| formula | functional | remark | work of adhesion [J/m²] |
|---|---|---|---|
| bilayer LuOCl | ML-r2SCAN+rVV10 | this method failed a lab check | 0.29 |
| VSe₄I bilayer | ML-r2SCAN+rVV10 | this method failed a lab check | 0.27 |
| Ti₂MnCl₁₀ bilayer | ML-r2SCAN+rVV10 | this method failed a lab check | 0.21 |
| bilayer HfTe3 | ML-r2SCAN+rVV10 | this method failed a lab check | 0.38 |
| bilayer ZnAsSe3 | ML-r2SCAN+rVV10 | this method failed a lab check | 0.27 |
| FeTe bilayer | ML-r2SCAN+rVV10 | this method failed a lab check | 0.32 |
| bilayer CrOCl | ML-r2SCAN+rVV10 | this method failed a lab check | 0.24 |
| Ta₂SO₆ bilayer | ML-r2SCAN+rVV10 | this method failed a lab check | 0.41 |
| PtBi₂ bilayer | ML-r2SCAN+rVV10 | this method failed a lab check | 0.52 |
| MnBr bilayer | ML-r2SCAN+rVV10 | this method failed a lab check | 0.23 |
| bilayer CuBiSi2Se6 (group 148) | ML-r2SCAN+rVV10 | this method failed a lab check | 0.27 |
| In₂S₅ bilayer | ML-r2SCAN+rVV10 | this method failed a lab check | 0.38 |
| CrCu₂Se₄ bilayer | ML-r2SCAN+rVV10 | this method failed a lab check | 0.35 |
| Zr₂PTe₂ bilayer | ML-r2SCAN+rVV10 | this method failed a lab check | 0.36 |
| ScPS₄ bilayer | ML-r2SCAN+rVV10 | this method failed a lab check | 0.23 |
| GeS bilayer | ML-r2SCAN+rVV10 | this method failed a lab check | 0.46 |
| LiSnPO₃F(OH) bilayer | ML-r2SCAN+rVV10 | this method failed a lab check | 0.54 |
| CrTe₃ bilayer | ML-r2SCAN+rVV10 | this method failed a lab check | 0.42 |
| VGeTe₃ bilayer | ML-r2SCAN+rVV10 | this method failed a lab check | 0.30 |
| bilayer PdAsS | ML-r2SCAN+rVV10 | this method failed a lab check | 0.46 |
| VLi₄O₄F(H₂O)₂ bilayer | ML-r2SCAN+rVV10 | this method failed a lab check | 0.50 |
| HfNCl bilayer | ML-r2SCAN+rVV10 | this method failed a lab check | 0.25 |
| TiGeTe₄ bilayer | ML-r2SCAN+rVV10 | this method failed a lab check | 0.35 |
| CdCl₂ bilayer | ML-r2SCAN+rVV10 | this method failed a lab check | 0.18 |